Estimates for ideal, clean interfaces

ML-estimated r2SCAN+rVV10 gives rhombohedral NaHoS<sub>2</sub> (10-14)/tetragonal hafnium oxide (001) a W<sub>sep</sub> of 0.74 J m⁻².

ML-estimated r2SCAN+rVV10 gives cubic calcium selenide (100)/tetragonal strontium disulfide (112) a W<sub>sep</sub> of 0.53 J m⁻².

ML-estimated r2SCAN+rVV10 gives B2 VTc (111)/orthorhombic platinum monogermanide (101) a W<sub>sep</sub> of 4.34 J m⁻².

ML-estimated r2SCAN+rVV10 predicts that fluorite-type mercuric fluoride (111)/anti-Ruddlesden–Popper Ca<sub>4</sub>Bi<sub>2</sub>O (001) has a W<sub>sep</sub> of 2.33 J m⁻².

ML-estimated r2SCAN+rVV10 gives Pm-3m YPd3(111) on I-42d CuInSe2(103) (remark: this method failed a lab check: work of separation) a W<sub>sep</sub> of 1.99 J m⁻².

ML-estimated r2SCAN+rVV10 gives a film of scandium (0001) on TiAl-terminated Ti<sub>3</sub>AlN (111) (remark: this method has passed no lab check, and failed one on pairs that react) a W<sub>sep</sub> of 3.38 J m⁻².

ML-estimated r2SCAN+rVV10 gives a film of copper (111) on sodium chloride (001) (remark: this method failed a lab check: a work of adhesion's change between two substrates) a W<sub>sep</sub> of 0.43 J m⁻².

ML-estimated r2SCAN+rVV10 predicts that C15 YNi<sub>2</sub> (110)/cubic copper(I) bromide (110) (remark: this method failed a lab check: work of separation) has a W<sub>sep</sub> of 2.06 J m⁻².